1. Ag$_{3}$CdAl$_{2}$(10$\bar{1}$0) surface (space group P3m1): ML-r²SCAN specific surface energy 0.80 J m⁻²
2. Li$_{5}$Nb$_{3}$RuO$_{10}$(111) surface (space group P2/c): ML-r²SCAN specific surface energy 0.99 J m⁻²
3. Gd3Pd4Si4 (space group Immm), (110) surface: ML-r2SCAN+rVV10 specific surface energy 1.66 J m⁻²
4. EuGaGe(10$\bar{1}$6) surface (space group P6$_{3}$/mmc): ML-GGA-PBEsol specific surface energy 0.91 J m⁻²
5. AgInSeS(010) surface (space group Cc): ML-r2SCAN+rVV10 specific surface energy 0.51 J m⁻²
6. CdC$_{2}$Br$_{2}$(10$\bar{1}$4) surface (space group R$\bar{3}$m): ML-r2SCAN+rVV10 specific surface energy 0.30 J m⁻²
7. MgPdO$_{3}$(102) surface (space group P2$_{1}$/c): ML-r²SCAN specific surface energy 1.72 J m⁻²
8. BaMg(CN$_{2}$)$_{2}$(110) surface (space group I$\bar{4}$2d): ML-r²SCAN specific surface energy 0.55 J m⁻²
9. GeRu$_{2}$O$_{6}$(100) surface (space group Cmmm): ML-r²SCAN specific surface energy 1.19 J m⁻²
10. NdMnSi (space group Ama2), (010) surface: ML-r²SCAN specific surface energy 1.26 J m⁻²
11. Gd$_{2}$SiO$_{5}$(120) surface (space group Pnma): ML-r²SCAN specific surface energy 1.02 J m⁻²
12. MgGa$_{2}$SiAs$_{4}$(120) surface (space group Pmn2$_{1}$): ML-r2SCAN+rVV10 specific surface energy 0.75 J m⁻²
13. Y2AuAl6Si4 (space group R-3m), (0001) surface: ML-r²SCAN specific surface energy 1.02 J m⁻²
14. In$_{4}$Sn$_{3}$O$_{12}$(112) surface (space group P$\bar{1}$): ML-r²SCAN specific surface energy 1.08 J m⁻²
15. Sc$_{2}$Ti$_{2}$Sn$_{2}$As(0001) surface (space group R$\bar{3}$m): ML-r²SCAN specific surface energy 1.00 J m⁻²
16. Ag$_{3}$TaSeS$_{3}$(0001) surface (space group R3m): ML-r²SCAN specific surface energy 0.36 J m⁻²
17. CsVN2 (space group I-42d), (100) surface: ML-r2SCAN+rVV10 specific surface energy 1.35 J m⁻²
18. Sc$_{2}$TiS$_{5}$(10$\bar{1}$) surface (space group C2/c): ML-r²SCAN specific surface energy 0.45 J m⁻²
19. TaV$_{4}$C$_{4}$(201) surface (space group C2/m): ML-r2SCAN+rVV10 specific surface energy 2.66 J m⁻²
20. Tl2PdSb4Se8 (space group P-1), (110) surface: ML-r2SCAN+rVV10 specific surface energy 0.27 J m⁻²
21. Ca$_{2}$Mn$_{6}$Ga$_{8}$Ge$_{3}$(110) surface (space group Amm2): ML-r²SCAN specific surface energy 1.00 J m⁻²
22. Lu$_{2}$Hg$_{3}$Al(02$\bar{2}$1) surface (space group R$\bar{3}$m): ML-r²SCAN specific surface energy 1.02 J m⁻²
23. RbEu(SeO$_{4}$)$_{2}$(11$\bar{2}$) surface (space group C2/m): ML-r2SCAN+U+rVV10 specific surface energy 0.39 J m⁻²
24. CaCu$_{3}$Ni$_{2}$(201) surface (space group Cmmm): ML-r²SCAN specific surface energy 1.55 J m⁻²
25. ScPtIn$_{4}$(001) surface (space group Cmcm): ML-r²SCAN specific surface energy 0.86 J m⁻²
26. BaLa$_{2}$ZnSe$_{5}$(121) surface (space group Pnma): ML-r2SCAN+rVV10 specific surface energy 0.72 J m⁻²
27. Ga5Sn6 (space group C2/m), (10-1) surface: ML-RPBE specific surface energy 0.27 J m⁻²
28. Ca$_{5}$As$_{5}$I$_{3}$(31$\bar{1}$) surface (space group C2/m): ML-r2SCAN+rVV10 specific surface energy 0.49 J m⁻²
29. Ta$_{4}$Ga$_{2}$N(021) surface (space group Pbam): ML-r²SCAN specific surface energy 2.44 J m⁻²
30. RbCa(CO$_{3}$)$_{2}$(110) surface (space group C2/c): ML-r²SCAN specific surface energy 0.31 J m⁻²
31. LaGdPd2Ge2 (space group P63/mmc), (10-13) surface: ML-r²SCAN specific surface energy 1.16 J m⁻²
32. MoC(11$\bar{2}$0) surface (space group P$\bar{6}$m2): ML-r²SCAN specific surface energy 3.61 J m⁻²